Crystal  Theory  Remark  Formation energy [eV/atom]
non-crystalline S<sub>27</sub>Si<sub>13</sub>Ge<sub>4</sub>Se<sub>56</sub>  ML-r²SCAN+D3  a learned potential made the glass  -0.2
non-crystalline 83.7SiO<sub>2</sub>-12.8Al<sub>2</sub>O<sub>3</sub>-3.5Y<sub>2</sub>O<sub>3</sub> (mol%)  ML-r2SCAN  a learned potential made the glass  -3.0